Estimates for ideal, clean interfaces

{"formula": "tetragonal FePt(100) on a cubic GaAs(100) substrate", "xc": "estimated r²SCAN+rVV10", "remark": "this method failed a lab check: work of separation", "work of separation [J/m²]": 2.55}
{"formula": "Pnma Ni2Si(101) on Fm-3m GeTe(111)", "xc": "estimated r²SCAN+rVV10", "remark": "this method failed a lab check: work of separation", "work of separation [J/m²]": 1.64}
{"formula": "hexagonal close-packed Os(101̄1) on a tetragonal Cs₂HgO₂(110) substrate", "xc": "estimated r²SCAN+rVV10", "remark": "this method failed a lab check: work of separation", "work of separation [J/m²]": 1.58}
{"formula": "Pnma CoB(110) on R-3c GaF3(10-14)", "xc": "estimated r²SCAN+rVV10", "remark": "this method failed a lab check: work of separation", "work of separation [J/m²]": 0.99}
{"formula": "body-centered cubic W(110) on an orthorhombic K₂PtS₂(011) substrate", "xc": "estimated r²SCAN+rVV10", "remark": "this method failed a lab check: work of separation", "work of separation [J/m²]": 0.96}
{"formula": "Fm-3m NiO(100) on R-3m CuFeO2(01-12)", "xc": "estimated r²SCAN+rVV10", "work of separation [J/m²]": 1.91}
{"formula": "Fm-3m Co2FeAl(110) on P4/nmm BaZrN2(001)", "xc": "estimated r²SCAN+rVV10", "remark": "this method failed a lab check: work of separation", "work of separation [J/m²]": 1.04}
{"formula": "orthorhombic Ir₂Si(001) on an orthorhombic Pd₃Te₂(021) substrate", "xc": "estimated r²SCAN+rVV10", "work of separation [J/m²]": 2.57}
{"formula": "hexagonal WC(101̄0) on a hexagonal NbAu₂(112̄0) substrate", "xc": "estimated r²SCAN+rVV10", "work of separation [J/m²]": 3.97}
{"formula": "orthorhombic Ca₂Si(001) on a tetragonal BaWO₄(112) substrate", "xc": "estimated r²SCAN+rVV10", "work of separation [J/m²]": 1}
{"formula": "PdSi(011) (MnP structure)/Ce(111) interface", "xc": "estimated r²SCAN+rVV10", "remark": "this method has passed no lab check, and failed one on pairs that react", "work of separation [J/m²]": 3.17}
{"formula": "tetragonal NbPd₃(001) on a tetragonal MoO₂(100) substrate", "xc": "estimated r²SCAN+rVV10", "work of separation [J/m²]": 3}